# ML estimates for possibly hypothetical materials

ML-r²SCAN run on Ti3Ag3Co (Fd-3m) finished: energetic preference for ferromagnetism over the lowest-lying alternative ordering = -3 meV per magnetic atom